# Neural-network predictions for real and hypothetical materials

[ML-r2SCAN+rVV10] cubic In7GaP8 [F-43m], Ga and In on each other's sites, charge: 0: site-exchange energy for two neighboring atoms = -0.21 eV
[ML-DFT (r2SCAN)] CrFeRh6 [P4/mmm], Fe and Cr on each other's sites, charge: 0: site-exchange energy for two neighboring atoms = -0.02 eV
[ML-DFT (r2SCAN)] Sc2GaSi [Amm2], Si and Ga on each other's sites, charge: 0: site-exchange energy for two neighboring atoms = 0.12 eV
[ML-DFT (r2SCAN)] SiSn14GeO32 [P21], Si and Sn on each other's sites, charge: 0: site-exchange energy for two neighboring atoms = 0.89 eV
[ML-DFT (r2SCAN)] orthorhombic Cr4ScC6 [Cmmm], Sc and Cr on each other's sites, charge: 0: site-exchange energy for two neighboring atoms = 2.01 eV
[ML-DFT (r2SCAN)] cubic LiPdIn2 [Fm-3m], Pd and In on each other's sites, charge: 0: site-exchange energy for two neighboring atoms = 1.21 eV
[ML-r2SCAN+rVV10] cubic Cd7ZnSe8 [F-43m], Cd and Zn on each other's sites, charge: 0: site-exchange energy for two neighboring atoms = -0.08 eV
[ML-r2SCAN+U+rVV10] orthorhombic Cu3Ga2VO6 [Cmcm], V and Cu on each other's sites, charge: 0: site-exchange energy for two neighboring atoms = 2.98 eV
[ML-DFT (r2SCAN)] tetragonal NbRu5Ta4 [P4/mmm], Nb and Ru on each other's sites, charge: 0: site-exchange energy for two neighboring atoms = 0.33 eV
[ML-DFT (r2SCAN)] tetragonal LiCuGa2Se4 [I-4], Li and Ga on each other's sites, charge: 0: site-exchange energy for two neighboring atoms = 1.07 eV
[ML-DFT (r2SCAN)] orthorhombic BaGd2Ta2O9 [Cmc2_1], Gd and Ba on each other's sites, charge: 0: site-exchange energy for two neighboring atoms = 0.90 eV
[ML-DFT (r2SCAN)] ZrGa4Te2Mo2 [P-6m2], Ga and Zr on each other's sites, charge: 0: site-exchange energy for two neighboring atoms = 2.02 eV
[ML-DFT (r2SCAN)] tetragonal ZrZn12 [I4/mmm], Zr and Zn on each other's sites, charge: 0: site-exchange energy for two neighboring atoms = 2.71 eV
[ML-DFT (r2SCAN)] monoclinic La6Sc6Ge4S7 [P2/m], Sc and Ge on each other's sites, charge: 0: site-exchange energy for two neighboring atoms = 4.11 eV
[ML-DFT (r2SCAN)] Ca3Ta2O8 [Cmce], Ca and Ta on each other's sites, charge: 0: site-exchange energy for two neighboring atoms = 3.92 eV
[ML-r2SCAN+rVV10] tetragonal CaHg3Se5S15 [P-4m2], Hg and S on each other's sites, charge: 0: site-exchange energy for two neighboring atoms = 1.59 eV
[ML-DFT (r2SCAN)] BaBVO5 [P3121], V and B on each other's sites, charge: 0: site-exchange energy for two neighboring atoms = 2.22 eV
[ML-DFT (r2SCAN)] trigonal Co7Se8 [P3_121], Co and Se on each other's sites, charge: 0: site-exchange energy for two neighboring atoms = 4.31 eV
[ML-DFT (r2SCAN)] tetragonal Fe14Si7Ni2Ge [I4/mmm], Si and Fe on each other's sites, charge: 0: site-exchange energy for two neighboring atoms = 0.73 eV
[ML-DFT (r2SCAN)] monoclinic Zn2V2O7 [C2/c], V and Zn on each other's sites, charge: 0: site-exchange energy for two neighboring atoms = 2.77 eV
[ML-DFT (r2SCAN)] orthorhombic FePd6Cu5 [Cmmm], Cu and Fe on each other's sites, charge: 0: site-exchange energy for two neighboring atoms = -0.08 eV
[ML-DFT (r2SCAN)] PbSnTe3 [Pnma], Sn and Pb on each other's sites, charge: 0: site-exchange energy for two neighboring atoms = 0.23 eV
[ML-DFT (r2SCAN)] monoclinic U2Ru3Si5 [C2/c], Ru and U on each other's sites, charge: 0: site-exchange energy for two neighboring atoms = 3.41 eV
[ML-DFT (r2SCAN)] trigonal PdRh [P-3m1], Rh and Pd on each other's sites, charge: 0: site-exchange energy for two neighboring atoms = 0.01 eV